- Ce8Al2Cd14NiAg7 (P4mm): ML-r2SCAN hydrostatic bulk modulus 62 GPa
- Ca<sub>2</sub>MnAs<sub>2</sub>O<sub>8</sub> (C2/c): ML-r2SCAN+U hydrostatic bulk modulus 79 GPa
- Ag<sub>2</sub>CrS<sub>4</sub> (Pnma): ML-r2SCAN hydrostatic bulk modulus 38 GPa
- YInMoF<sub>5</sub> (R32): ML-r2SCAN+rVV10 hydrostatic bulk modulus 24 GPa
- Re2O5(CrO4)2 (Cmmm): ML-r2SCAN+rVV10 hydrostatic bulk modulus 22 GPa
- RuCa<sub>6</sub> (P4/mbm): ML-r2SCAN hydrostatic bulk modulus 23 GPa
- orthorhombic perovskite PrInO<sub>3</sub>: ML-r2SCAN+rVV10 hydrostatic bulk modulus 164 GPa
- Zr<sub>5</sub>FePt<sub>4</sub> (P4/mmm): ML-r2SCAN hydrostatic bulk modulus 161 GPa
- In<sub>9</sub>Po<sub>4</sub>S<sub>8</sub> (Cm): ML-r2SCAN+rVV10 hydrostatic bulk modulus 25 GPa
- Zn<sub>4</sub>As<sub>2</sub>Se (I4<sub>1</sub>/amd): ML-r2SCAN+rVV10 hydrostatic bulk modulus 61 GPa
- Pt5Cd2AlSi7 (C2/c): ML-r2SCAN hydrostatic bulk modulus 146 GPa
- Zn<sub>3</sub>GeF<sub>8</sub> (Cm): ML-r2SCAN hydrostatic bulk modulus 30 GPa
- MnPdZn<sub>2</sub> (Fm-3m): ML-r2SCAN hydrostatic bulk modulus 126 GPa
- V<sub>2</sub>NiIrO<sub>6</sub> (C2/c): ML-r2SCAN hydrostatic bulk modulus 179 GPa
- Zn<sub>2</sub>MnO<sub>4</sub> (Imma): ML-r2SCAN+U hydrostatic bulk modulus 179 GPa
- Sm<sub>2</sub>Hf<sub>6</sub>Ta<sub>5</sub>As<sub>4</sub>N<sub>3</sub> (P1): ML-r2SCAN hydrostatic bulk modulus 164 GPa
- C<sub>11</sub>H<sub>12</sub>N<sub>2</sub>OS (P-1): ML-r2SCAN+rVV10 hydrostatic bulk modulus 11 GPa
- Cu<sub>2</sub>P<sub>3</sub>PtW<sub>2</sub> (R-3): ML-r2SCAN hydrostatic bulk modulus 193 GPa
- SrTlO<sub>3</sub> (P6<sub>3</sub>/mmc): ML-r2SCAN+U hydrostatic bulk modulus 94 GPa
- Lu<sub>3</sub>Nb<sub>2</sub>Si<sub>6</sub>Sn<sub>2</sub>Pd<sub>6</sub> (I-4m2): ML-r2SCAN hydrostatic bulk modulus 134 GPa
- NbCoZn<sub>2</sub> (F-43m): ML-r2SCAN hydrostatic bulk modulus 160 GPa
- TlTiCrO6 (P-31c): ML-r2SCAN+U hydrostatic bulk modulus 138 GPa
- CaMg<sub>4</sub>Co<sub>5</sub>B<sub>2</sub>As (P4/mbm): ML-r2SCAN hydrostatic bulk modulus 95 GPa
- Cd<sub>4</sub>BeS<sub>5</sub> (R3m): ML-r2SCAN hydrostatic bulk modulus 64 GPa